These calculated values have been blurred a little, so none is exact

monoclinic HfO2 (P21/c), substitutional niobium on the hafnium sublattice next to substitutional sulfur on the oxygen sublattice | approximate HSE06 (remark: a level of Nb_Hf–S_O may be missing) | 0/-1 level relative to the VBM 4.81 eV